Crystal	Space group	Method	Remark	Result
BeHgSiO<sub>4</sub>	Pnma, No. 62	ML-r²SCAN+U+rVV10	-	formation energy from the elements -2.27 eV per atom
amorphous B0.6P0.4O1.9 on 4H-SiC	-	ML-r²SCAN with hybrid band edges	a learned potential made the glass; this method failed a lab check	conduction band offset of B<sub>0.6</sub>P<sub>0.4</sub>O<sub>1.9</sub> with respect to 4H-SiC 4.42 eV
LaTiTaO<sub>6</sub>	C2, No. 5	ML-DFT (r2SCAN)	-	ε<sub>s</sub> 26.6
Fm-3m ThO2(111) on P42/mnm ZnF2(100), fit 2	-	ML-r²SCAN+rVV10 with HSE06 band edges	-	valence band offset of ThO<sub>2</sub> with respect to ZnF<sub>2</sub> 2.00 eV